Machine-learning estimates, not calculations

Formula, Functional, Work of separation W_sep [J m-2]
film of tetragonal SnO2(101) on rhombohedral CuRhO2(10-14), surrogate r²SCAN+rVV10, 2.12
film of hexagonal Pt2Ge(10-11) on cubic MgAg(110), surrogate r²SCAN+rVV10, 2.82
film of rhombohedral MgCN2(11-20) on cubic BaSnO3(100), surrogate r²SCAN+rVV10, 1.32
film of cubic TiIr3(110) on cubic Laves phase YRh2(110), surrogate r²SCAN+rVV10, 5.16